Surrogate-model predictions

NaMgF3(001)/SrTiO3(110) stack
functional: ML-predicted r2SCAN+rVV10
W_sep: 2.1 J/m2

NaTmS2(10-14)/Li2Te(110) stack
functional: ML-predicted r2SCAN+rVV10
W_sep: 0.5 J/m2

Nb3Sn(100)/Ti2O(0001) stack
functional: ML-predicted r2SCAN+rVV10
W_sep: 3.9 J/m2

AlP(111)A/Li2Te(111) stack
functional: ML-predicted r2SCAN+rVV10
W_sep: 0.7 J/m2

YPt2(111)/Li2S(111) stack
functional: ML-predicted r2SCAN+rVV10
remark: this method failed a lab check: work of separation
W_sep: 1.2 J/m2

Ti6O(0001)/CaSb2O6(11-20) stack
functional: ML-predicted r2SCAN+rVV10
remark: this method failed a lab check: work of separation
W_sep: 5.9 J/m2

Ce(111)/MgO(001) (rock salt type) stack
functional: ML-predicted r2SCAN+rVV10
remark: this method failed a lab check: a work of adhesion's change between two substrates
W_sep: 0.9 J/m2

ZrRu(100)/RbYS2(10-11) stack
functional: ML-predicted r2SCAN+rVV10
remark: this method failed a lab check: work of separation
W_sep: 1.3 J/m2